- LaSc0.25Al0.75O3/Ag0.5K0.5NbO3 heterostructure on a (001) SrZr0.75Sn0.25O3 substrate: an ML model of a dielectric-dependent hybrid with spin–orbit coupling (remark: this method failed a lab check) electron barrier from the first layer into the second -2.75 eV